Rough figures, taken from calculations and perturbed at random.

Density functional theory with approximate DFT-r2SCAN puts the upper bound to the energy barrier for migration in three dimensions for Ti hopping between interstitial positions in hexagonal La2O3 (charge state +4) (remark: The lowest form's or the saddle's largest moves, in the smaller cell and then in HSE06, add up to over 0.8 Å, so HSE06's value is less sure) at 2.4 eV.
Turning to ML WSe2 contacted by NbS2, the approximate r²SCAN+rVV10 work of adhesion W_adh for rigid separation amounts to 0.07 J m⁻².
If you need the minimum computed energy of the pair at 4.54 Å relative to the pair at its shortest separation (total charge +1) for the complex formed by As incorporated on the N sublattice and C incorporated on the Ga sublattice in GaN (remark: As_N–C_Ga(+1) can rearrange into a lower defect; As_N–C_Ga can rearrange into a lower defect), approximate DFT-r2SCAN gives about 1.5 eV.
For reference, the approximate DFT-r2SCAN site energy for Ga-site substitution in the third atomic plane of GaAs (referenced to the main interfacial site) for Fe replacing Al or Ga at the interface of Al0.25Ga0.75As grown on GaAs(001) (1.56·10¹⁴ at./cm²) is 0.0 eV.
For the ΔE for solute transfer (bulk GaAs → bulk AlAs) for Be in place of Al or Ga at the interface of AlAs on GaAs(001) (1.56×10¹⁴ per cm²), the approximate DFT-r2SCAN value is 0.43 eV.
For a Cu15Si4(100)/Ni2In3(01-11) stack, approximate r²SCAN+rVV10 gives the work of separation (WoS) as 3.1 J m⁻².
The impurity segregation energy (interface minus bulk GaAs) for substitutional Te on the As site at the In0.25Ga0.75As/GaAs(001) interface (0.78·10¹⁴ at./cm²), according to approximate DFT-r2SCAN, is about -0.1 eV.
